Estimates, from a fitted model

For each compound: ML-estimated fundamental band gap [eV]; ML-estimated temperature of fusion [K]
manganese zinc indium selenide Mn₀.₃₈Zn₀.₆₂In₂Se₄, 1.69 1249
monoclinic K₄MnAs₂O₈ (P2/c), 3.52 1188
rubidium aluminum bismuth oxide Rb₂Al₂Bi₂O₇, 3.79 1273
Pb0.88Sn0.12Se, 0.09 1265
Ba₃.₆Ca₀.₄LiTa₃O₁₂, 4.30 2016
tin indium sulfide Sn₀.₉₉In₀.₀₁S, 1.10 1112
Li0.97Ag0.03GaO2, 4.67 1717
silver gallium indium telluride AgGa₀.₃₃In₀.₆₇Te₂, 1.08 1009
Sm2Mn2Cu2Se6S, 1.09 1333
Na₃Ga₃Ge₇W₃S₂₆, 2.54 1062
TlAg3Bi2Te5, 0.24 855
O₆.₃S₀.₇Ru₂Yb₂, 0.81 1652
K0.3Rb0.7PrS2, 3.50 1727
cesium yttrium cadmium sulfide CsYCdS₃, 3.25 1471
Sn₅Te₅.₈₂Se₀.₁₈, 0.27 909
gallium iron oxide Ga₁.₇₅Fe₀.₂₅O₃, 3.50 1767
monoclinic La₃AsS₅I₂ (Cc), 2.55 1362
bismuth dysprosium vanadium oxide Bi₀.₉₉Dy₀.₀₁VO₄, 2.54 1223
gadolinium iron aluminum oxide GdFe₂AlO₆, 2.13 1829
Ba5In6Cu3S4O13, 1.64 1540
SbTeBr, 1.35 675
Na₃Ce₂In₆Sb₃S₂₂, 1.77 1020
NaY₃GeS₇, 2.78 1483
Sb2Te1.7S0.3Se, 0.42 860